ML estimates for real and hypothetical materials (not simulated directly)

Formula; Space group; Theory; Maximum local spin magnetic moment μ_spin within a sphere [Bohr magnetons]
CrIrRu2Sb2Sc12Y6; P63mc; ML-r²SCAN; 3.4
BrF7V3; P42/mmc; ML-r²SCAN+U; 1.9
Fe2SiY; R-3m; ML-r²SCAN; 2.4
As4F6Ni3O6; I-43m; ML-r²SCAN+U; 1.7